PdTe2/SiGe(100) interface by ML-r2SCAN with HSE06 band edges (remark: this method failed a lab check) → Schottky barrier height for electrons 0.65 eV